Neural-network predictions for known or invented materials (not calculations):

crystal	space group	method	distance to the next valence band [eV]
RaNi2V2O8	P-3, #147	ML-DFT (r2SCAN)	0.013
Y2Sc2O7	P21	ML-DFT (r2SCAN)	0.001